Estimated by a model fitted to DFT

| crystal | space group | case | theory | migration barrier [eV] |
|---|---|---|---|---|
| diamond-cubic carbon | - | V(C)-mediated Mo(C) diffusion, q=+1 | ML-DFT (r2SCAN) | 9.2 |
| anatase titanium dioxide | - | migration of the nickel interstitial, q=+4 | ML-DFT (r2SCAN) | 1.09 |
| SiC | F-43m | In migration by the interstitial mechanism, 3C, charge +3 | ML-estimated hybrid DFT (HSE06) | 3.34 |
| ZnSe | F-43m | Zr migration by the interstitial mechanism, zinc-blende, charge +2 | surrogate DFT (r2SCAN) | 1.41 |